Machine-learning estimates, not calculations

[estimated DFT-HSE06] monoclinic HfO2 [P21/c, No. 14], aluminum-copper pair (Al_Hf–Cu_i) (remark: shallow levels aren't counted): (+2/+1) level relative to the valence band maximum = 0.81 eV
[ML-predicted DFT-HSE06] 4H-SiC [P63mc], Cl on C's site next to interstitial Li (remark: shallow levels aren't counted): (+4/+2) level relative to the valence band maximum = 1.04 eV
[ML-predicted DFT-HSE06] zinc-blende CdTe [F-43m], Sn on Cd's site next to interstitial K (remark: shallow levels aren't counted): (+3/+1) level relative to the valence band maximum = 0.52 eV
[ML-estimated DFT-HSE06] ZrHfO4 [Pc, No. 7], gallium-oxygen pair (Ga_O–O_i), an ordered alloy (remark: shallow levels aren't counted): (+5/+3) level relative to the valence band maximum = 1.1 eV
[estimated DFT-HSE06] anatase TiO2 [I41/amd, No. 141], barium-lithium pair (Ba_Ti–Li_Ti) (remark: shallow levels aren't counted): (-3/-4) level relative to the valence band maximum = 2.19 eV
[ML-DFT-HSE06] zinc-blende GaAs [F-43m], Ca on Ga's site next to interstitial Cl (remark: shallow levels aren't counted): (0/-2) level relative to the valence band maximum = 1.03 eV
[ML-estimated DFT-HSE06] wurtzite ZnO [P63mc], Nb on Zn's site next to interstitial Li (remark: shallow levels aren't counted): (+4/+3) level relative to the valence band maximum = 1.14 eV
[surrogate DFT-HSE06] ceria (CeO2), magnesium-cobalt pair (Mg_Ce–Co_i) (remark: shallow levels aren't counted): (+2/+1) level relative to the valence band maximum = 0.96 eV
[estimated DFT-HSE06] wurtzite AlN [P63mc], W on Al's site next to interstitial Li (remark: shallow levels aren't counted): (+2/+1) level relative to the valence band maximum = 3.2 eV
[surrogate DFT-HSE06] h-BN [P63/mmc], Sc on B's site next to interstitial Na (remark: shallow levels aren't counted): (+1/0) level relative to the valence band maximum = 3.97 eV
[surrogate DFT-HSE06] alpha-Al2O3 [R-3c, No. 167], tin-aluminum pair (Sn_Al–Al_i) (remark: shallow levels aren't counted): (+2/0) level relative to the valence band maximum = 6.52 eV
[surrogate DFT-HSE06] monoclinic ZrO2, nitrogen-zinc pair (N_O–Zn_Zr) (remark: shallow levels aren't counted): (+6/+5) level relative to the valence band maximum = 0.1 eV
[ML-predicted DFT-HSE06] ZB InP, sulfur-copper pair (S_P–Cu_i) (remark: shallow levels aren't counted): (+2/0) level relative to the valence band maximum = 1.31 eV
[surrogate DFT-HSE06] GaSb-I, fluorine at the antimony position neighboring vanadium at an interstitial site (remark: shallow levels aren't counted): (+1/-1) level relative to the valence band maximum = 0.38 eV
[ML-DFT-HSE06] bixbyite In2O3, yttrium-fluorine pair (Y_In–F_i) (remark: shallow levels aren't counted): (0/-1) level relative to the valence band maximum = 0.98 eV
[surrogate DFT-HSE06] antiferrodistortive TiSrO3, aluminum-boron pair (Al_Ti–B_Ti) (remark: shallow levels aren't counted): (0/-2) level relative to the valence band maximum = 0.81 eV
[estimated DFT-HSE06] cubic Y2O3 [Ia-3, No. 206], lutetium-chlorine pair (Lu_Y–Cl_i) (remark: shallow levels aren't counted): (+1/0) level relative to the valence band maximum = 2.07 eV
[ML-predicted DFT-HSE06] rutile GeO2 [P42/mnm, No. 136], sulfur-vacancy pair (S_O–V_Ge) (remark: shallow levels aren't counted): (-2/-4) level relative to the valence band maximum = 2.87 eV
[surrogate DFT-HSE06] monoclinic Ga2O3, molybdenum-silicon pair (Mo_Ga–Si_Ga) (remark: shallow levels aren't counted): (+2/+1) level relative to the valence band maximum = 2.81 eV
[ML-estimated DFT-HSE06] hexagonal La2O3 [P-3m1], Mo on La's site next to P on La's site (remark: shallow levels aren't counted): (+3/+1) level relative to the valence band maximum = 3.61 eV
[estimated DFT-HSE06] β-Si3N4, zirconium-oxygen pair (Zr_Si–O_i) (remark: shallow levels aren't counted): (0/-2) level relative to the valence band maximum = 2.33 eV
[estimated DFT-HSE06] wurtzite BeO [P63mc], Li on Be's site next to Zr on Be's site (remark: shallow levels aren't counted): (-1/-3) level relative to the valence band maximum = 9.25 eV
[estimated DFT-HSE06] cubic diamond (C), chlorine-oxygen pair (Cl_i–O_i) (remark: shallow levels aren't counted): (0/-1) level relative to the valence band maximum = 3.02 eV
[ML-DFT-HSE06] cubic Sc2O3 [Ia-3, No. 206], arsenic-vacancy pair (As_O–V_Sc) (remark: shallow levels aren't counted): (+4/+2) level relative to the valence band maximum = 1.92 eV